Machine-learning estimates, not calculations

Ni(001)/B-terminated aluminium diboride-structured NbB2(0001) by estimated r2SCAN+rVV10 (remark: this method has passed no lab check, and failed one on pairs that react) => work of separation 5 J/m²